Task: estimate the ML-r2SCAN with HSE06 band edges result for the oxygen self-interstitial in C7H11NO3S (Cc, no. 9) (at the allowed chemical potentials that minimize its formation energy) (remark: further charges may be stable).
Answer: formation energy with Fermi level in mid gap 2.3 eV

Task: estimate the ML-r2SCAN result for Fe2GaB2 (Cmmm).
Answer: mean linear thermal expansion at 300 K 10 ppm/K

Q: What does ML-r2SCAN+rVV10 give for SrY2Se4 (I-42d, no. 122) (remark: without LO-TO splitting)?
A: The highest zone-center phonon frequency is 200 cm⁻¹.

Task: estimate the ML-r2SCAN+rVV10 result for Cs2GdTeH3 (P2/c, no. 13).
Answer: predicted band gap 2.1 eV

Task: estimate the ML-HSE06 + spin-orbit coupling result for the Si0.6875Ge0.3125/Al0.9375Ga0.0625As heterojunction, coherently strained to (110)-oriented Ge (remark: this method failed a lab check).
Answer: electron barrier from the first layer into the second 0.3 eV

Q: What does ML-r2SCAN give for NbTe2P2 (P4/nmm, no. 129)?
A: The plasma frequency is 3.6 eV.

Q: What does ML-HSE06 give for the (11-20) facet of K4Ba3MgSb3As (P3_1, no. 144) (from the bulk band edges)?
A: The ionization potential is 2.6 eV.

Task: estimate the ML-r2SCAN+rVV10 result for a dilute P solute in In (R-3m).
Answer: heat of solution from its element 0.7 eV

Task: estimate the ML-r2SCAN result for amorphous Mg44Al29Si14Ti13 oxide (remark: a learned potential made the glass).
Answer: predicted gap with tail states 3.5 eV

Q: What does ML-HSE06 + spin-orbit coupling give for the Al0.75Ga0.25As/AlAs0.5625P0.4375 heterojunction, coherently strained to (001)-oriented GaSb (remark: this method failed a lab check)?
A: The hole barrier from the first layer into the second is 0.2 eV.

Q: What does ML-r2SCAN+rVV10 give for Sr2CaBeO4 (P2_1/c, no. 14)?
A: The predicted band gap is 4.2 eV.

Q: What does ML-r2SCAN give for YLaO3 (P6_3cm, no. 185)?
A: The predicted band gap is 3.7 eV.

Q: What does ML-r2SCAN give for the (112) surface of Fr2GeW2SeO10 (Pc)?
A: The surface energy is 0.4 J/m².

Task: estimate the ML-r2SCAN result for Er3Au3Sb4 (I-43d, no. 220).
Answer: mean electron effective mass 0.27 electron masses

Task: estimate the ML-r2SCAN+rVV10 with HSE06 band edges result for monolayer WSe2 on Ni(110) (remark: this method failed a lab check).
Answer: electron barrier 0.8 eV

Task: estimate the ML-r2SCAN result for CsOsSe3La3Cl3 (P21/c).
Answer: shear modulus 14 GPa

Task: estimate the ML-r2SCAN+rVV10 result for K(110) on top of matlockite-type BiOCl(001) (remark: this method failed a lab check).
Answer: work of separation 0.5 J/m²

Q: What does ML-r2SCAN+rVV10 give for the (001) facet of Y2Te2S (Immm, no. 71)?
A: The ionization potential is 5.6 eV.

Q: What does ML-r2SCAN give for the (102) facet of CaScGe (Pnma, no. 62)?
A: The work function is 2.9 eV.

Q: What does ML-r2SCAN give for Nb3WIr4 (Pmmm, no. 47)?
A: The bulk modulus is 300 GPa.

Q: What does ML-r2SCAN+rVV10 give for CaAu2Sb2 (P2_1/m, no. 11)?
A: The bulk modulus is 72 GPa.

Q: What does ML-r2SCAN with HSE06 band edges give for the oxygen self-interstitial in BiGaO3 (R3c, no. 161) (at the allowed chemical potentials that minimize its formation energy) (remark: further charges may be stable)?
A: The formation energy with Fermi level in mid gap is 2.5 eV.

Q: What does ML-r2SCAN give for ScMgO3 (P-1)?
A: The electronic permittivity is 3.8.

Q: What does ML-r2SCAN+rVV10 with HSE06 band edges give for monolayer antimonene on NiSi2(111) (remark: this method failed a lab check)?
A: The electron barrier is 0.9 eV.

Q: What does ML-r2SCAN+rVV10 give for amorphous Ta65Cr35 oxide (remark: a learned potential made the glass)?
A: The Young's modulus is 76 GPa.

Task: estimate the ML-r2SCAN result for a neutral vacant copper site in Cu8ZnIn2 (Immm, no. 71) (Cu-rich chemical potentials).
Answer: formation energy 0.4 eV

Q: What does ML-r2SCAN+rVV10 with HSE06 band edges give for a vacant nitrogen site in Si5H5AgClN3O3 (P-1, no. 2) (remark: further charges may be stable)?
A: The transition level above valence band (0/-1) is 3.0 eV.

Q: What does ML-r2SCAN give for SbPSe3 (Pnma, no. 62)?
A: The formation energy is -0.1 eV per atom.

Task: estimate the ML-r2SCAN+D4 result for the (10-13) facet of Sr4As3 (P6_3mc, no. 186).
Answer: surface energy 0.7 J/m²

Q: What does ML-r2SCAN+rVV10 give for KRbAg2Br4 (Cmcm)?
A: The mean electron effective mass is 0.4 electron masses.

Task: estimate the ML-r2SCAN+rVV10 result for PaOTeBr (R3m, no. 160).
Answer: mean electron effective mass 6 electron masses

Task: estimate the ML-r2SCAN with HSE06's shift result for glassy La0.9Zr0.1O1.089N0.307 (remark: a learned potential made the glass; this method failed a lab check).
Answer: predicted Tauc gap 3.1 eV